# Output of a DFT surrogate for real and hypothetical materials (not simulated directly)

[ML-r²SCAN] hexagonal Er₂Co₇B₃ [#191]: lowest Drude plasma frequency = 1.90 eV
[ML-r2SCAN+rVV10] rhombohedral Ta₂OsSe₂S₄ [#160]: lowest Drude plasma frequency = 0.22 eV
[ML-r²SCAN] orthorhombic TaV₅W₆ [#71]: lowest Drude plasma frequency = 6.58 eV
[ML-r²SCAN] monoclinic Ca₂ZnGa₂ [#12]: lowest Drude plasma frequency = 2.84 eV